## Ta2Co/c-BN(110)
ML-r2SCAN results
interfacial energy: 3.69 J/m^2

## ZrRu2 on GaN(10-10)
ML-r2SCAN results
interfacial energy: 0.90 J/m^2

## ScSn2 on CdSe(000-1)
ML-r2SCAN results
interfacial energy: -0.75 J/m^2

## Mo/AlSb(110)
ML-r2SCAN results
interfacial energy: 1.18 J/m^2

## ReB2 on SiGe(110)
ML-r2SCAN results
interfacial energy: 2.40 J/m^2

## MoSi2/H-terminated diamond(110)
ML-r2SCAN results
interfacial energy: 1.44 J/m^2

## FeAl/BAs(001)
ML-r2SCAN results
interfacial energy: 1.18 J/m^2

## ZrRh3/InP(110)
ML-r2SCAN results
interfacial energy: -0.16 J/m^2

## Ti2AlC/F-terminated diamond(001)
ML-r2SCAN results
interfacial energy: -3.21 J/m^2

## ZrN/Si(110)
ML-r2SCAN results
interfacial energy: 1.65 J/m^2

## CuS/InP(110)
ML-r2SCAN results
interfacial energy: 0.32 J/m^2

## Sb/AlN(000-1)
ML-r2SCAN results
interfacial energy: 1.94 J/m^2

## Pt2Si/AlGaSb2(001)
ML-r2SCAN results
interfacial energy: 0.22 J/m^2

## ScRh/AlP(110)
ML-r2SCAN results
interfacial energy: 0.59 J/m^2

## RuSb/Ge(111)
ML-r2SCAN results
interfacial energy: 0.37 J/m^2

## ZrPt3 on InAlAs2(001)
ML-r2SCAN results
interfacial energy: 0.88 J/m^2

## ScNi2Ga/InP(110)
ML-r2SCAN results
interfacial energy: -0.21 J/m^2

## Y5Ge3/Ga2AsP(110)
ML-r2SCAN results
interfacial energy: -0.79 J/m^2

## LaOs2/GaN(000-1)
ML-r2SCAN results
interfacial energy: 0.26 J/m^2

## V2Ga5/InAlAs2(001)
ML-r2SCAN results
interfacial energy: 1.01 J/m^2

## Cr3Si/c-BN(001)
ML-r2SCAN results
interfacial energy: 4.44 J/m^2

## PtGa2/GaP(001)
ML-r2SCAN results
interfacial energy: 1.03 J/m^2

## PdSn/Si(001)
ML-r2SCAN results
interfacial energy: 0.74 J/m^2

## LaNi3/AlGaAs2(001)
ML-r2SCAN results
interfacial energy: -0.96 J/m^2